README: all listed values are machine-learned estimates of what the stated method would give and should not be cited as calculations or measurements. Some random noise has been added.

If ML-predicted HSE06 is used for Te on the Ge sublattice and the Cd_Ge substitutional defect side by side in germanium, the resulting neutral-state binding energy is about 1.9 eV.
The entry for a single Sr atom replacing Ge with the Mn-on-Ge substitution as its nearest neighbour in germanium records the ML-predicted HSE06 pairing energy (isolated neutral defects minus neutral pair, positive if bound) as 1.3 eV.
For the defect binding energy (pair and separate parts all uncharged, positive means bound) of one C atom in an interstitial position paired with one Ag atom in an interstitial position at nearest-neighbour distance in CaF2, ML-predicted HSE06 yields 5.0 eV.
ML-predicted HSE06 | the nearest-neighbour pair of the Ni interstitial and a single Li interstitial in SiGe (F-43m) | pair binding strength (energy by which the neutral pair lies below its separate neutral constituents) | 1.10 eV
